Neural-network predictions (not calculations):

Sr3Sc2O5I2 (P21/c) by ML-r²SCAN+rVV10 → electron band mass 1.00 m_e
Na2TlCrF8 (Cmmm) by ML-r²SCAN+U → electron band mass 1.01 m_e
Ba2SbH (P4/nmm) by ML-r²SCAN+rVV10 → electron band mass 0.37 m_e
CsAuUTe3 (P1) by ML-r²SCAN+rVV10 → electron band mass 5.7 m_e
AlGaSiNiO6 (C2) by ML-r²SCAN+U → electron band mass 5.5 m_e
Sr2SmOsO6 (Fm-3m) by ML-r2SCAN meta-GGA → electron band mass 0.73 m_e
KHgTlF6 (P-4n2) by ML-r²SCAN+U → electron band mass 0.58 m_e
BaAgAs2F14 (P-1) by ML-r²SCAN+rVV10 → electron band mass 20.6 m_e